Surrogate-model predictions

{"compound": "B1 erbium arsenide (100)/orthorhombic vanadium monoboride (010)", "method": "ML-r²SCAN+rVV10", "work of separation [J/m²]": 2.55}
{"compound": "cubic lead sulfide (100)/cubic hafnium oxide (111)", "method": "ML-r²SCAN+rVV10", "work of separation [J/m²]": 0.54}
{"compound": "tetragonal titanium aluminide (001)/cubic iron(100)", "method": "ML-r²SCAN+rVV10", "work of separation [J/m²]": 5.65}
{"compound": "hexagonal gallium(II) sulfide (0001)/hexagonal Ba4Ta2O9(0001)", "method": "ML-r²SCAN+rVV10", "work of separation [J/m²]": 0.24}
{"compound": "tetragonal Zr3Si(110)/cubic ZrRh3(110)", "method": "ML-r²SCAN+rVV10", "work of separation [J/m²]": 5.47}
{"compound": "Pm-3m ErMg(100) on I-42m Cu2CdSnS4(001)", "method": "ML-r²SCAN+rVV10", "remark": "this method failed a lab check: work of separation", "work of separation [J/m²]": 3.71}
{"compound": "C2/m CuAl(001) on Fm-3m Li2Te(111)", "method": "ML-r²SCAN+rVV10", "remark": "this method failed a lab check: work of separation", "work of separation [J/m²]": 1.03}
{"compound": "face-centered cubic lead(100)/cubic vanadium dihydride (111)", "method": "ML-r²SCAN+rVV10", "work of separation [J/m²]": 1}